Surrogate-model predictions for known or invented materials

Task: estimate the ML-r2SCAN result for Ag<sub>2</sub>SnSiO<sub>4</sub> (#31).
Answer: highest figure of merit for piezoelectric energy harvesting 6.28 GPa

Task: estimate the ML-r2SCAN result for the dysprosium silver selenide DyAgSe<sub>2</sub> (#19).
Answer: highest figure of merit for piezoelectric energy harvesting 0.34 GPa